| compound | functional | remark | interfacial work of separation [J/m²] |
|---|---|---|---|
| P63/mmc Re(0001) on Im-3m Fe(110) | ML-r²SCAN+rVV10 | this method failed a lab check | 5.8 |
| C2/m SrBi2O4(100)/I4_1md TaP(101) | ML-r²SCAN+rVV10 | this method failed a lab check | 1.1 |
| R-3 Ba2BiSbO6(01-12)/P-6m2 InSe(0001) | ML-r²SCAN+rVV10 | this method failed a lab check | 0.3 |
| Fm-3m GeTe(100) on Fm-3m PbS(110) | ML-r²SCAN+rVV10 | this method failed a lab check | 0.6 |
| I4_1/amd Sn(100)/R-3m NaHoS2(10-14) | ML-r²SCAN+rVV10 | this method failed a lab check | 0.5 |
| Fd-3m Pd13Te3(100)/Fm-3m Cu(100), coincidence cell 2 | ML-r²SCAN+rVV10 | this method failed a lab check | 3.1 |
| P63/mmc Mg(0001) on C2/m TaAs2(100) | ML-r²SCAN+rVV10 | this method failed a lab check | 1.9 |
| P-42_1m BaTe3(001)/Fm-3m KCl(100) | ML-r²SCAN+rVV10 | this method failed a lab check | 0.1 |
| I4_1/a BaAu2O4(101)/P2_1/c Ca3WO6(001) | ML-r²SCAN+rVV10 | this method failed a lab check | 1.7 |
| P4_12_12 SiO2(100)/Fm-3m ZrB12(100) | ML-r²SCAN+rVV10 | this method failed a lab check | 3.1 |
| Pm-3m HfIr3(100)/P6_3/mmc Na3As(0001) | ML-r²SCAN+rVV10 | this method failed a lab check | 1.6 |
| Fm-3m K2SiF6(111)/I-42d ZnCN2(100), coincidence cell 2 | ML-r²SCAN+rVV10 | this method failed a lab check | 0.3 |
| P6/mmm TaB2(10-12) on Fm-3m Pb(100), fit 2 | ML-r²SCAN+rVV10 | this method failed a lab check | 2.2 |
| Pmmn Ag3Sn(021)/Fm-3m MgS(100) | ML-r²SCAN+rVV10 | this method failed a lab check | 0.5 |
| P-1 HfZrO4(110) [baddeleyite (110)]/P-4m2 Si3Ge(210) [diamond structure (310)] | ML-r²SCAN+rVV10 | this method failed a lab check | 1.5 |
| P4/mmm PdHg(110)/P-3m1 TiTe2(0001) | ML-r²SCAN+rVV10 | this method failed a lab check | 0.9 |
| R-3m CuCrO2(11-20)/P4/mmm Ba2Nb5O9(001) | ML-r²SCAN+rVV10 | this method failed a lab check | 1.9 |
| I4/mmm MoSi2(001)/I4_1/amd HfSiO4(100) | ML-r²SCAN+rVV10 | this method failed a lab check | 1.1 |
| Pbam Ru5Si3(110) on Fd-3m Si(110) | ML-r²SCAN+rVV10 | this method failed a lab check | 4.1 |
| R-3m B6O(01-12) on Pnna BiTaO4(010) | ML-r²SCAN+rVV10 | this method failed a lab check | 2.0 |
| Cmmm Ta5B6(010)/Fd-3m Y2Ti2O7(100) | ML-r²SCAN+rVV10 | this method failed a lab check | 1.6 |
| Ima2 Sr2In2O5(100)/P6_3/mmc MoSe2(0001) | ML-r²SCAN+rVV10 | this method failed a lab check | 0.5 |
| Fm-3m Ir(100)/P4/nmm CaHCl(001) | ML-r²SCAN+rVV10 | this method failed a lab check | 0.7 |
| Pm-3m SrMnO3(100)/R-3c Al2O3(01-12) | ML-r²SCAN+rVV10 | this method failed a lab check | 2.6 |
| P2_1/m Nb2Se3(10-1)/P6_3mc AlN(0001)A, coincidence cell 3 | ML-r²SCAN+rVV10 | this method failed a lab check | 1.4 |
| Fm-3m Co2FeAl(111)/R3m GeTe(11-20), coincidence cell 2 | ML-r²SCAN+rVV10 | this method failed a lab check | 2.9 |
| Pm-3m CsAu(110)/Fm-3m CeO2(111) | ML-r²SCAN+rVV10 | this method failed a lab check | 0.6 |
| P-3m1 SnS2(0001) on Pm-3m BaSnO3(110) | ML-r²SCAN+rVV10 | this method failed a lab check | 0.3 |
| Im-3m V(100) on Cmcm BaZnOS(001) | ML-r²SCAN+rVV10 | this method failed a lab check | 1.8 |
| P6_3/mmc C(0001)/R-3c Al2O3(01-12), coincidence cell 2 | ML-r²SCAN+rVV10 | this method failed a lab check | 0.4 |
| I4/mmm NbGa3(001) on I-42d CdSnP2(110) | ML-r²SCAN+rVV10 | this method failed a lab check | 1.7 |
| P63/mmc WS2(0001) on C2/m TiO(001) | ML-r²SCAN+rVV10 | this method failed a lab check | 1.1 |